# Values estimated by a neural network (not calculations)

Crystal, Functional, Remark, Mass density [g/cm³]
a-ZrTaHfSrOx (Zr:Ta:Hf:Sr = 50:23:16:11), ML-r2SCAN+rVV10, a learned potential made the glass, 6.63